ML estimates for possibly hypothetical materials (not simulated directly).

* Ba2CeMn2Se3O3 [P21]: ML-r2SCAN+rVV10 effective mass (holes) 4.9 m_e
* MoCuSe₂ [R3̄m, rhombohedral]: ML-r2SCAN+rVV10 effective mass (holes) 1.13 m_e
* Nb₂Be₁₅C₃N₈ [Fdd2, orthorhombic]: ML-r²SCAN effective mass (holes) 0.79 m_e
* CuPtAs₂O₈ [C2/c, monoclinic]: ML-r²SCAN effective mass (holes) 5.7 m_e
* Hg₇Ga₄Li₁₄Ge₈Se₃₅ [Pna2₁, orthorhombic]: ML-r2SCAN+rVV10 effective mass (holes) 2.12 m_e
* Ti₈Ga₇BiF₄₈ [P1̄, triclinic]: ML-r2SCAN+U effective mass (holes) 30.8 m_e
* IrHgLi₂F₈ [Cmmm, orthorhombic]: ML-r²SCAN effective mass (holes) 8.1 m_e
* C₁₂H₈N₄O₁₄Pr₂ [C2/c, monoclinic]: ML-r2SCAN+rVV10 effective mass (holes) 10.7 m_e
* CaZn2BeO4 [I-42m]: ML-r²SCAN effective mass (holes) 1.97 m_e
* Si₁₂H₁₂FNO₃ [P1̄, triclinic]: ML-r2SCAN+rVV10 effective mass (holes) 3.4 m_e
* CuBi₂SbO₆ [P2₁/c, monoclinic]: ML-r²SCAN effective mass (holes) 5.4 m_e
* C₅H₉N₂O₈Y [C222₁, orthorhombic]: ML-r2SCAN+rVV10 effective mass (holes) 6.1 m_e
* SnScCuS₃ [Cmc2₁, orthorhombic]: ML-r2SCAN+rVV10 effective mass (holes) 1.03 m_e
* GaBaO₄F [P1̄, triclinic]: ML-r²SCAN effective mass (holes) 7.1 m_e
* ThCe₂Sr₃P₆ [C2/m, monoclinic]: ML-r2SCAN+rVV10 effective mass (holes) 1.21 m_e
* Li₂HF [R3̄m, rhombohedral]: ML-r²SCAN effective mass (holes) 1.22 m_e
* AlMnSmO₅ [Pbam, orthorhombic]: ML-r2SCAN+U effective mass (holes) 3.7 m_e
* Pt₇Na₁₆GeH₁₆F₆₄ [C2/m, monoclinic]: ML-r²SCAN effective mass (holes) 35 m_e
* Nb₃Ra₂KO₁₀ [P4/mmm, tetragonal]: ML-r²SCAN effective mass (holes) 2.70 m_e
* SrAgF4 [C2/c]: ML-r²SCAN effective mass (holes) 15.7 m_e
* GaBi₃Se₆ [R3m, rhombohedral]: ML-r2SCAN+rVV10 effective mass (holes) 0.60 m_e
* MgP₃ [P1̄, triclinic]: ML-r²SCAN effective mass (holes) 0.69 m_e
* H₃C₂SN₂F₂ [P1̄, triclinic]: ML-r2SCAN+rVV10 effective mass (holes) 4.3 m_e
* Bi₃AgTe₅ [C2/m, monoclinic]: ML-r2SCAN+rVV10 effective mass (holes) 0.323 m_e
* BiCsBr₄ [C2/m, monoclinic]: ML-r2SCAN+rVV10 effective mass (holes) 2.77 m_e
* ordered Sr₀.₄Ca₀.₆MgSbCl [P2₁, monoclinic]: ML-HSE06 with spin-orbit coupling where it matters, averaged at 300 K, over all directions direction-averaged hole mass from HSE06 0.58 m_e
* AgRb₂AsO₄ [Pmn2₁, orthorhombic]: ML-r²SCAN effective mass (holes) 3.8 m_e
* Si₁₁H₇NO₂ [P1̄, triclinic]: ML-r2SCAN+rVV10 effective mass (holes) 1.28 m_e
* PdFr₂F₄ [P312, trigonal]: ML-r²SCAN effective mass (holes) 26.0 m_e
* SnAu₂S₃ [Pnnm, orthorhombic]: ML-r2SCAN+rVV10 effective mass (holes) 0.71 m_e
* ordered Rb₁.₅Na₀.₅ZnF₄ [P1, triclinic]: ML-r²SCAN effective mass (holes) 8.0 m_e
* C21H16SbOP [P-1]: ML-r2SCAN+rVV10 effective mass (holes) 10.8 m_e